| compound | symmetry | method | result |
|---|---|---|---|
| CaLaY | P4/nmm | ML-DFT-r2SCAN | transverse sound speed 2.0 km/s |
| potassium nickel(IV) periodate (KNiIO6) | P312 | ML-DFT-r2SCAN | electron mass (in the ab plane) 4 m_e |